Surrogate-model predictions

When the Al–vacancy complex (Al_Sc–Va_O) in C-type scandium sesquioxide is calculated with ML-estimated HSE, the binding energy (positive if they attract) (Al_Sc(0) + v_O(0) → Al_Sc–v_O(0)) is 0.1 eV.
We ran estimated HSE on Sb on Si's site next to interstitial vanadium (V, which isn't a vacancy) in diamond cubic Si (Fd-3m) and found that its binding energy (positive if they attract) (between neutral defects) is 0.34 eV.
We ran surrogate HSE on the Be–vacancy complex (Be_Al–Va_Al) in alpha-aluminum(III) oxide and found that its binding energy (positive if they attract) (Be_Al(+1) + v_Al(+2) → Be_Al–v_Al(+3)) is 0.23 eV.
We ran ML-predicted HSE on C on S's site next to Se on S's site in 2H-WS2 (P63/mmc) and found that its binding energy (positive if they attract) (between neutral defects) is 0.07 eV.
We ran ML-HSE on the Mg–Y complex (Mg_B–Y_B) in h-boron nitride (P6_3/mmc, No. 194) and found that its binding energy (positive if they attract) (between neutral defects) is 1.33 eV.
We ran ML-predicted HSE on the Fe–Na complex (Fe_Ti–Na_Sr) in antiferrodistortive strontium titanium trioxide and found that its binding energy (positive if they attract) (Fermi level at the host's own trapped hole's level) is 0.27 eV.
When the Re–Se complex (Re_Hf–Se_O) in ordered Hf0.5Zr0.5O2 (Pc, No. 7) (modeled as an ordered alloy) is calculated with ML-predicted HSE, the binding energy (positive if they attract) (Fermi level at mid-gap) is 0.66 eV.
When the O–Y complex (O_N–Y_Al) in aluminium nitride is calculated with ML-estimated HSE, the binding energy (positive if they attract) (O_N(0) + Y_Al(0) → O_N–Y_Al(0)) is 0.92 eV.
When the C–In complex (C_O–In_Zr) in m-zirconium(IV) oxide is calculated with estimated HSE, the binding energy (positive if they attract) (C_O(-2) + In_Zr(-1) → C_O–In_Zr(-3)) is -0.18 eV.
When the Fe–C complex (Fe_Hf–C_i) in monoclinic hafnium(IV) oxide (P2_1/c, No. 14) is calculated with ML-estimated HSE, the binding energy (positive if they attract) (Fe_Hf(-1) + C_i(+4) → Fe_Hf–C_i(+3)) is 1.74 eV.
We ran estimated HSE on the vacancy–Li complex (Va_Ga–Li_i) in CuAu-I ordered In0.5Ga0.5As (P-4m2, No. 115) (modeled as an ordered alloy) and found that its binding energy (positive if they attract) (v_Ga(-3) + Li_i(+1) → v_Ga–Li_i(-2)) is 1.5 eV.
When the Ga–K complex (Ga_Zr–K_Zr) in zirconium(IV) silicate (I4_1/amd, No. 141) is calculated with surrogate HSE, the binding energy (positive if they attract) (Ga_Zr(-1) + K_Zr(-3) → Ga_Zr–K_Zr(-4)) is -0.41 eV.
We ran ML-estimated HSE on the Be–Cl complex (Be_i–Cl_i) in 4H-carborundum and found that its binding energy (positive if they attract) (Be_i(+2) + Cl_i(+1) → Be_i–Cl_i(+3)) is -0.33 eV.
When the vacancy–Be complex (Va_Mg–Be_i) in magnesium monoxide is calculated with surrogate HSE, the binding energy (positive if they attract) (v_Mg(-2) + Be_i(+2) → v_Mg–Be_i(0)) is 3.72 eV.
When Al on Zn's site next to La on Ga's site in InGaZnO4 (P2/m) (an ordered alloy) is calculated with ML-estimated HSE, the binding energy (positive if they attract) (Fermi level at the valence band's top) is -0.21 eV.
We ran ML-predicted HSE on F on N's site next to interstitial Ni in wurtzite GaN (P63mc) and found that its binding energy (positive if they attract) (F_N(+2) + Ni_i(0) → F_N–Ni_i(+2)) is 0.32 eV.